# Neural-network predictions for known or invented materials

Compound, Symmetry, Case, Functional, γ_surf [J/m²]
ZnSiAs2, I-42d, (103) surface plane, ML-r2SCAN, 0.88
Ta4Re2AgBi5O25, P-1, (1-10) surface plane, ML-r2SCAN, 0.54
Tl2MgO4, Fd-3m, (310) surface plane, ML-r2SCAN, 0.94
EuRuB4, Pbam, (211) surface plane, ML-r2SCAN, 2.19
Cu2CoS3, Fdd2, (010) surface plane, ML-r2SCAN, 0.57
La6Al3Cu2As4, P3m1, (01-12) surface plane, ML-r²SCAN+rVV10, 1.04
Pa2Fe6B, Fm-3m, (110) surface plane, ML-r2SCAN, 1.95
K10Na5In3Mo12O48, P-1, (1-11) surface plane, ML-r2SCAN, 0.37
Ba12HgPt5O18, P-1, (1-10) surface plane, ML-r2SCAN, 0.64
CaPtGa2, Cmcm, (111) surface plane, ML-r2SCAN, 1.03
NiInPuO6, P-31c, (10-10) surface plane, ML-r²SCAN+rVV10, 1.23
Mn3CoSi, P1, (001) surface, ML-r2SCAN, 1.90